Machine-learning estimates, not calculations

| Crystal | Functional | Remark | Result |
|---|---|---|---|
| Cr(110) on Ti2N(101) (anti-rutile structure) | estimated r2SCAN+rVV10 | this method has passed no lab check, and failed one on pairs that react | work of separation (WoS) 3.13 J/m2 |
| Cmcm SrSn(001) on Imma BaAg2(121) | estimated r2SCAN+rVV10 | - | work of interfacial separation 1.29 J/m2 |
| CuAl2(211) [I4/mcm] on top of PtSe2(0001) [P-3m1] | estimated r2SCAN+rVV10 | - | work of interfacial separation 0.85 J/m2 |
| LiO(10-12) [P6_3/mmc] on top of Ag2BaSnS4(001) [I222] | estimated r2SCAN+rVV10 | - | work of interfacial separation 0.52 J/m2 |
| P4/mmm BaNb4O6(001) on P42/mnm GeO2(100) | estimated r2SCAN+rVV10 | this method failed a lab check: work of separation | work of interfacial separation 1.41 J/m2 |
| Pm-3m SrHg(100) on I-42d CuGaSe2(110) | estimated r2SCAN+rVV10 | this method failed a lab check: work of separation | work of interfacial separation 1.74 J/m2 |
| PrB6(111) [Pm-3m] on top of Cu2SnTe3(121) [Imm2] | estimated r2SCAN+rVV10 | - | work of interfacial separation 0.74 J/m2 |
| Pd(110) [Fm-3m] on top of LiBr(100) [Fm-3m] | estimated r2SCAN+rVV10 | this method failed a lab check: work of separation | work of interfacial separation 0.85 J/m2 |
| Ni3Ge(100) [Pm-3m] on top of SrMg(100) [Pm-3m] | estimated r2SCAN+rVV10 | - | work of interfacial separation 2.97 J/m2 |
| Im-3m W(110) on P-3m1 CaMg2As2(10-11) | estimated r2SCAN+rVV10 | this method failed a lab check: work of separation | work of interfacial separation 1.65 J/m2 |
| Li(100) [Im-3m] on top of TmTl(100) [Pm-3m] | estimated r2SCAN+rVV10 | - | work of interfacial separation 1.74 J/m2 |
| LuMg(111) [Pm-3m] on top of BiOF(001) [P4/nmm] | estimated r2SCAN+rVV10 | this method failed a lab check: work of separation | work of interfacial separation 1.44 J/m2 |
| Fd-3m LaRh2(100) on Pnma Cs2S(100) | estimated r2SCAN+rVV10 | this method failed a lab check: work of separation | work of interfacial separation 0.94 J/m2 |
| HfMo2(110) [Fd-3m] on top of Os(10-10) [P6_3/mmc] | estimated r2SCAN+rVV10 | - | work of interfacial separation 5.68 J/m2 |
| LaGa2(10-11) [P6/mmm] on top of Sr(0001) [P6_3/mmc] | estimated r2SCAN+rVV10 | - | work of interfacial separation 1.44 J/m2 |
| In(110) [I4/mmm] on top of MoP2(111) [Cmc2_1] | estimated r2SCAN+rVV10 | - | work of interfacial separation 1.57 J/m2 |